A fitted model's guesses for possibly hypothetical materials.

ML-r2SCAN meta-GGA run on Ca2CuZn (space group Amm2) finished: shear modulus μ = 16 GPa